## ZnSe(110) contacted by VSi₂
ML-DFT (r2SCAN) results
interface energy: 1.69 J/m2

## diamond(001) contacted by Re₂P
ML-DFT (r2SCAN) results
interface energy: 4.13 J/m2

## ZnTe(110) contacted by ScNi
ML-DFT (r2SCAN) results
interface energy: -0.23 J/m2

## Mg on CdTe(110)
ML-DFT (r2SCAN) results
interface energy: -0.39 J/m2

## ZnO(0001) contacted by ScZn
ML-DFT (r2SCAN) results
interface energy: -3.93 J/m2

## Rh2P on GaAs(110)
ML-DFT (r2SCAN) results
interface energy: 0.97 J/m2

## AlGaAs₂(001) contacted by VIr₃
ML-DFT (r2SCAN) results
interface energy: 1.09 J/m2

## CdTe(001) contacted by Ni₂Ge
ML-DFT (r2SCAN) results
interface energy: 1.10 J/m2

## InGaAs₂(001) contacted by NbAu₂
ML-DFT (r2SCAN) results
interface energy: 1.00 J/m2

## AuCu3 on CdTe(001)
ML-DFT (r2SCAN) results
interface energy: 0.86 J/m2

## 4H-SiC(0001̄) contacted by GdSi₂
ML-DFT (r2SCAN) results
interface energy: 1.50 J/m2

## CdS(0001) contacted by Pt₅Ga₃
ML-DFT (r2SCAN) results
interface energy: 0.79 J/m2

## Pt on CdZnTe2(001)
ML-DFT (r2SCAN) results
interface energy: 0.35 J/m2

## InP(110) contacted by HfGa₃
ML-DFT (r2SCAN) results
interface energy: 0.85 J/m2

## GaN(0001̄) contacted by ZrZn
ML-DFT (r2SCAN) results
interface energy: -0.18 J/m2

## H-terminated diamond(110) contacted by TiPt₃
ML-DFT (r2SCAN) results
interface energy: 0.90 J/m2

## GaN(0001) contacted by TiOs
ML-DFT (r2SCAN) results
interface energy: 2.02 J/m2

## InAs(001) contacted by VCoSi
ML-DFT (r2SCAN) results
interface energy: 1.66 J/m2

## ZnSe(001) contacted by MoSi₂
ML-DFT (r2SCAN) results
interface energy: 2.07 J/m2

## InGaAs₂(110) contacted by V₃Sb
ML-DFT (r2SCAN) results
interface energy: 0.89 J/m2

## ZrIr3 on InGaP2(001)
ML-DFT (r2SCAN) results
interface energy: 0.12 J/m2

## AlGaN₂(0001) contacted by AuSn
ML-DFT (r2SCAN) results
interface energy: 1.29 J/m2

## ZnSe(001) contacted by HfAl₃
ML-DFT (r2SCAN) results
interface energy: 0.69 J/m2

## Si(001) contacted by HfNi₂Ga
ML-DFT (r2SCAN) results
interface energy: 0.36 J/m2